Estimated by a model fitted to DFT

A Cr_i interstitial beside an aluminum atom occupying an indium site in bixbyite In2O3 was studied in estimated HSE06, where its complex binding energy for total charge +2 equals 0.55 eV. A Ge_Si substitution next to a K_i interstitial in 4H-SiC was studied in estimated HSE06, where its binding energy (positive if they attract) (Ge_Si(0) + K_i(+1) → Ge_Si–K_i(+1)) equals 0.07 eV. A nearest-neighbor pair of a Be_i interstitial and Hf at a Si site in α-quartz SiO2 was studied in ML-estimated HSE06, where its binding energy (positive if they attract) (Hf_Si(0) + Be_i(+2) → Hf_Si–Be_i(+2)) equals 0.35 eV. Within ML-predicted HSE06, Ga on Ca's site next to interstitial Mn in fluorite CaF2 is found to have a binding energy (positive if they attract) (Ga_Ca(-1) + Mn_i(0) → Ga_Ca–Mn_i(-1)) of 1.31 eV.